Estimated by a model fitted to DFT

When a HfO₂ (100) (Pca2₁)/Li₂Se (111) (Fm-3m) stack is calculated with ML-r2SCAN+rVV10, the work of separation is 0.5 J/m². We ran ML-r2SCAN+rVV10 on the NiGe (111)–Cu (001) interface (remark: this method has passed no lab check, and failed one on pairs that react) and found that its work of separation is 2.7 J/m². We ran ML-r2SCAN+rVV10 on R-3m Ca2PI(0001) on Fm-3m RbI(110) and found that its work of separation is 0.3 J/m². We ran ML-r2SCAN+rVV10 on I41md TaAs(001) on Fm-3m Au(111) and found that its work of separation is 3.1 J/m². When a TiO (001) (C2/m)/Ag₂SO₄ (001) (Fddd) stack is calculated with ML-r2SCAN+rVV10 (remark: this method failed a lab check: work of separation), the work of separation is 2.1 J/m². When a CaTi₂O₄ (001) (Cmcm)/ThIr₅ (11-21) (P6/mmm) stack is calculated with ML-r2SCAN+rVV10, the work of separation is 2.7 J/m². When the Y₂Si₂O₇ (110)–Re (0001) interface is calculated with ML-r2SCAN+rVV10 (remark: this method failed a lab check: a work of adhesion's change between two substrates), the work of separation is 1.2 J/m². We ran ML-r2SCAN+rVV10 on a Na (111) (Im-3m)/Ba₂SnO₄ (001) (I4/mmm) stack (remark: this method failed a lab check: work of separation) and found that its work of separation is 0.6 J/m². When a Cr₂AlC (0001) (P6₃/mmc)/GaF₃ (10-14) (R-3c) stack is calculated with ML-r2SCAN+rVV10 (remark: this method failed a lab check: work of separation), the work of separation is 2 J/m². When a ThS₂ (001) (Pnma)/RuGa₂ (010) (Fddd) stack is calculated with ML-r2SCAN+rVV10, the work of separation is 1.3 J/m². We ran ML-r2SCAN+rVV10 on a SnSe₂ (0001) (P-3m1)/GaSe (0001) (P-6m2) stack and found that its work of separation is 0.3 J/m². We ran ML-r2SCAN+rVV10 on the ZrC (110)–Be (0001) interface (remark: this method has passed no lab check, and failed one on pairs that react) and found that its work of separation is 3.9 J/m². We ran ML-r2SCAN+rVV10 on a Nb₃S₄ (10-10) (P6₃/m)/ScGe₂ (021) (Cmcm) stack and found that its work of separation is 1.7 J/m². When an AuSn (0001) (P6₃/mmc)/CdSe (111)A (F-43m) stack is calculated with ML-r2SCAN+rVV10 (remark: this method failed a lab check: work of separation), the work of separation is 1.2 J/m². We ran ML-r2SCAN+rVV10 on an IrSi (010) (Pnma)/VB₂ (10-11) (P6/mmm) stack and found that its work of separation is 3.3 J/m². We ran ML-r2SCAN+rVV10 on a MoC (10-10) (P-6m2)/Re (10-10) (P6₃/mmc) stack and found that its work of separation is 5.6 J/m².